Estimated by a model fitted to DFT

Formula & Symmetry & Case & Theory & Result \\
\hline
α-Al2O3 & - & Ge occupying one Al site in the first coordination shell of a single Se atom replacing O & estimated HSE06 & binding energy with the Fermi level at the valence band's top -1.11 eV \\
β-Ga2O3 & - & complex of interstitial hydrogen and a nitrogen interstitial & surrogate HSE06 & binding energy (positive if they attract) (between neutral defects) 2.8 eV \\
wurtzite GaN & P63mc & extra Cl atom between lattice sites with a vacant N site as its nearest neighbour & ML-HSE06 & energy released by the reaction v_N(+1) + Cl_i(+1) → v_N–Cl_i(+2) 1.02 eV \\
rhombohedral perovskite LaAlO3 & - & empty Al lattice site with Zn substituting for La as its nearest neighbour & ML-estimated HSE06 & binding energy for Zn_La(-1) + v_Al(0) → Zn_La–v_Al(-1) 0.65 eV \\
cubic Y2O3 & - & Ga_Y substitution next to a La atom occupying an Y site & estimated HSE06 & neutral-state association energy 0.25 eV \\
silicon & - & 1NN complex of substitutional Zn on the Si site with one Cl atom in an interstitial position & estimated HSE06 & binding energy for all-neutral constituents 2.12 eV \\
wurtzite AlN & P63mc & Na_Al-Ni_i pair & surrogate HSE06 & fixed-charge binding energy (q = +1) 2.27 eV \\
diamond & - & first-neighbour pair formed by substitutional Zn on the C site and one Sn atom in place of a host C atom & estimated HSE06 & binding energy of the pair in charge state -2 -1.1 eV \\
monoclinic HfO2 & - & Mo_Hf-Sc_Hf complex & surrogate HSE06 & binding energy (positive if they attract) (Mo_Hf(0) + Sc_Hf(-1) → Mo_Hf–Sc_Hf(-1)) 0.05 eV \\
rutile SnO2 & - & Ga on Sn's site next to Mg on Sn's site & surrogate HSE06 & pair binding energy (Ga_Sn(0) + Mg_Sn(0) → Ga_Sn–Mg_Sn(0)) 1.05 eV \\
4H-SiC & - & Ru_C-Te_C pair & ML-estimated HSE06 & neutral binding energy 0.78 eV \\
InGaZnO4 & P2/m & complex of the Mn-on-Zn substitution and the Zn monovacancy at nearest-neighbour separation, an ordered alloy & ML-estimated HSE06 & binding energy in the neutral charge state 1.08 eV \\
ceria (CeO2) & - & nearest-neighbor pair of scandium at a cerium site and iron in place of one cerium atom & ML-predicted HSE06 & pair binding energy at total charge -2 0.14 eV \\
zinc-blende CdTe & F-43m & Cl at a Te site next to an O interstitial & ML-HSE06 & pair binding energy at total charge +1 0.42 eV \\
ZrSiO4 & I41/amd & Mn replacing a Zr atom paired with substitutional Y on the Si sublattice & ML-HSE06 & fixed-charge binding energy (q = -3) -0.48 eV \\
β-Si3N4 & - & first-neighbour pair formed by Sn occupying one Si site and the C interstitial & estimated HSE06 & fixed-charge binding energy for Sn_Si(-2) + C_i(-1) → Sn_Si–C_i(-3) -0.27 eV \\
monoclinic ZrO2 & P21/c & Si occupying one Zr site adjacent to Mo occupying one Zr site & ML-predicted HSE06 & binding energy of the neutral pair 0.12 eV \\
HfZrO4 & Pc & W in place of one Hf atom beside Ti at a Hf site, an ordered alloy & ML-HSE06 & binding energy (attraction positive) for Ti_Hf(0) + W_Hf(+2) → Ti_Hf–W_Hf(+2) 0.28 eV \\
zinc-blende InP & F-43m & Li_In-V_P complex & ML-estimated HSE06 & fixed-charge binding energy (q = +1) 2.23 eV \\
Ge-I & - & Te occupying one Ge site adjacent to a single Zr atom replacing Ge & ML-HSE06 & binding energy associated with Te_Ge(+2) + Zr_Ge(0) → Te_Ge–Zr_Ge(+2) 0.3 eV \\
zinc-blende GaAs & - & P-on-Ga substitution paired with one As atom in place of a host Ga atom at nearest-neighbour distance & estimated HSE06 & binding energy (positive if they attract) (As_Ga(+1) + P_Ga(+1) → As_Ga–P_Ga(+2)) 0.37 eV \\
fluorite CaF2 & - & Co interstitial beside a Re atom occupying a Ca site & ML-estimated HSE06 & neutral complex dissociation energy 1.39 eV \\
α-quartz SiO2 & - & first-neighbour pair formed by Ga on the Si sublattice and Cr at an interstitial site & ML-HSE06 & defect-pair binding energy for Ga_Si(-1) + Cr_i(+1) → Ga_Si–Cr_i(0) 1.48 eV \\
bixbyite In2O3 & - & interstitial Cu atom as a nearest neighbour of F at an interstitial site & ML-estimated HSE06 & energy lowering upon pairing, Cu_i(+2) + F_i(0) → Cu_i–F_i(+2) 0.64 eV \\